Cu3PS4 (space group Pmn21, No. 31), Zn atom occupying a Cu lattice site (ZnCu) | ML-DFT-HSE06 (remark: further charges may be stable) | (-1/0) charge transition level above the VBM: 1.86 eV
Sr5Mo2N7 (space group P-1, No. 2), C atom occupying a N lattice site (CN) | ML-r2SCAN with HSE06 band edges (remark: further charges may be stable) | (-1/0) charge transition level above the VBM: 0.94 eV
Sn2O3 (space group Iba2, No. 45), Sn-on-O antisite defect (SnO) | ML-DFT-HSE06 (remark: further charges may be stable) | (-1/0) charge transition level above the VBM: 1.53 eV
BaAg2MgV2O8 (space group P-3, No. 147), Ga atom occupying a vanadium lattice site (Ga_V) | ML-r2SCAN with HSE06 band edges (remark: further charges may be stable) | (-1/0) charge transition level above the VBM: 1.21 eV
ZnTaF7 (space group Pa-3, No. 205), F vacancy (VF) | ML-r2SCAN with HSE06 band edges (remark: further charges may be stable) | (-1/0) charge transition level above the VBM: 6.86 eV
Tl2BiPuSe4 (space group P2/m, No. 10), interstitial Se (Se_i) | ML-DD-RSH-CAM (remark: further charges may be stable) | (-1/0) charge transition level above the VBM: 0.76 eV
SnSeS (space group P3m1), As on Se's site | ML-r2SCAN+rVV10 with HSE06 band edges (remark: further charges may be stable) | (-1/0) charge transition level above the VBM: 0.89 eV
Sr5Sn2As6 (space group Pbam, No. 55), Al atom occupying a Sn lattice site (AlSn) | ML-DFT-HSE06 (remark: further charges may be stable) | (-1/0) charge transition level above the VBM: 0.05 eV
BaZnSe2 (space group Pna21, No. 33), Mn atom occupying a Ba lattice site (MnBa) | ML-r2SCAN+rVV10 with HSE06 band edges (remark: further charges may be stable) | (-1/0) charge transition level above the VBM: 2.19 eV
Cd3SeS2 (space group Cc, No. 9), N atom occupying a Se lattice site (NSe) | ML-DFT-HSE06 (remark: further charges may be stable) | (-1/0) charge transition level above the VBM: 0.38 eV
Sr3GaAs3 (space group Cmce, No. 64), Si atom occupying a Ga lattice site (SiGa) | ML-r2SCAN+rVV10 with HSE06 band edges (remark: further charges may be stable) | (-1/0) charge transition level above the VBM: 1.26 eV
Bi2Ga4S9 (space group P-3c1, No. 165), S-on-Bi antisite defect (SBi) | ML-r2SCAN with HSE06 band edges (remark: further charges may be stable) | (-1/0) charge transition level above the VBM: 0.65 eV